Surrogate-model predictions

1. Cmce Ga(100) on P-3m1 Er2O2Se(0001): surrogate r2SCAN+rVV10 (remark: this method failed a lab check: work of separation) W<sub>sep</sub> 0.82 J/m^2
2. Im-3m V(110) on I4/mmm La2O2Te(101): surrogate r2SCAN+rVV10 (remark: this method failed a lab check: work of separation) W<sub>sep</sub> 1.3 J/m^2
3. TiO<sub>2</sub>(101) (I4<sub>1</sub>/amd)/zircon-type HfSiO<sub>4</sub>(101): surrogate r2SCAN+rVV10 W<sub>sep</sub> 1.47 J/m^2
4. Pnma Ir2Si(001) on P63/mmc Pt2Si3(0001): surrogate r2SCAN+rVV10 W<sub>sep</sub> 3.51 J/m^2
5. cubic LaSb(100)/bcc W(100): surrogate r2SCAN+rVV10 W<sub>sep</sub> 3.24 J/m^2
6. V(110) coating on ZnTiO<sub>3</sub>(0001): surrogate r2SCAN+rVV10 (remark: this method failed a lab check: a work of adhesion's change between two substrates) W<sub>sep</sub> 2.13 J/m^2
7. rhombohedral NiS(11-20)/β-Mn-type Mo<sub>3</sub>Al<sub>2</sub>C(110): surrogate r2SCAN+rVV10 W<sub>sep</sub> 3.28 J/m^2
8. hexagonal Pt<sub>2</sub>Si<sub>3</sub>(0001)/tetragonal Ti<sub>5</sub>Si<sub>4</sub>(100): surrogate r2SCAN+rVV10 W<sub>sep</sub> 3.35 J/m^2
9. fcc Ag(111)/L10 MnPt(110): surrogate r2SCAN+rVV10 W<sub>sep</sub> 2.65 J/m^2
10. hexagonal YGa<sub>2</sub>(0001)/cubic Nb<sub>3</sub>Sn(111): surrogate r2SCAN+rVV10 W<sub>sep</sub> 3.5 J/m^2
11. MoSi2-type TaNi<sub>2</sub>(001)/hexagonal WS<sub>2</sub>(0001): surrogate r2SCAN+rVV10 (remark: this method failed a lab check: work of separation) W<sub>sep</sub> 1.4 J/m^2
12. rhombohedral KNdS<sub>2</sub>(0001)/cubic GaSb(111)B: surrogate r2SCAN+rVV10 W<sub>sep</sub> 0.53 J/m^2